Surrogate-model predictions for known or invented materials (not calculations):

Calculations on monolayer ZrSe3 on Cu3Au(111) with ML-r2SCAN+rVV10 yield a unrelaxed work of separation of 1.33 J/m².

With ML-HSE06 with spin-orbit coupling where it matters, over all directions, we obtain for CsC2N7O6 (space group #2) (carriers: electrons) an electron effective mass of 17.1 electron masses.

Calculations on Ti3O2F4 (space group #2) with ML-r2SCAN+U yield a hole mass of 7.1 m_e.

With ML-RPBE, we obtain for AlTiHf2C(112) surface (space group #123) an adsorption energy of O by RPBE of -2.86 eV.

Calculations on amorphous Ti79Nb21 oxide with ML-r2SCAN+rVV10 (remark: a learned potential made the glass) yield a density of 4.11 g/cm³.

Calculations on a stack with a mixed oxide of polonium (75%) and boron (25%) between amorphous SiO2 and amorphous HfO2 with ML-r²SCAN (remark: a learned potential made the glass; this method failed a lab check; the HfO2 is largely crystalline) yield a threshold shift of -0.895 V.

Calculations on AlHgAgTe3(010) surface (space group #8) with ML-r2SCAN+rVV10 yield an ionization energy of 5.31 eV.

Calculations on Al5VTi6(001) surface (space group #10) with ML-r²SCAN yield a work function of 4.39 eV.